Surrogate-model predictions

Crystal & Functional & Remark & Work of separation W$_{sep}$ [J m⁻²] \\
\hline
Cr (100) deposited on IrO$_{2}$ (110) & ML-predicted r2SCAN+rVV10 & - & 4.23 \\
P-4m2 Ga2AsP(112) [zincblende (110)] on I4/mmm OsAl2(101) & ML-predicted r2SCAN+rVV10 & - & 1.97 \\
AgAlSe$_{2}$ (110) deposited on Ba$_{3}$As$_{14}$ (010) & ML-predicted r2SCAN+rVV10 & - & 0.58 \\
PbTe (110) deposited on TiO$_{2}$ (110) (P4$_{2}$/mnm) & ML-predicted r2SCAN+rVV10 & - & 0.6 \\
interface between La (001) and HfN (110) (rock salt type) & ML-predicted r2SCAN+rVV10 & this method has passed no lab check, and failed one on pairs that react & 2.96 \\
interface between Sr (001) and B-terminated MgB$_{2}$ (10$\bar{1}$4) (aluminium diboride type) & ML-predicted r2SCAN+rVV10 & this method has passed no lab check, and failed one on pairs that react & 1.67 \\
Ta$_{2}$B (101) deposited on La$_{2}$O$_{2}$S (01$\bar{1}$1) & ML-predicted r2SCAN+rVV10 & this method failed a lab check: work of separation & 1.99 \\
NiSi$_{2}$ (111) deposited on ScGe (001) & ML-predicted r2SCAN+rVV10 & - & 1.88 \\
Fm-3m ZrB12(100) on Pna21 ZnSiN2(010) & ML-predicted r2SCAN+rVV10 & this method failed a lab check: work of separation & 3.68 \\
I4/m Zr5Te4(110) on P-3m1 Co2AlSi2(11-20) & ML-predicted r2SCAN+rVV10 & - & 1.38 \\
Pm-3m CuAu3(111) on P3121 GaPO4(0001) & ML-predicted r2SCAN+rVV10 & this method failed a lab check: work of separation & 1.26 \\
Ta(110) on VSi2(11−21) (C40 structure) & ML-predicted r2SCAN+rVV10 & this method has passed no lab check, and failed one on pairs that react & 4.31 \\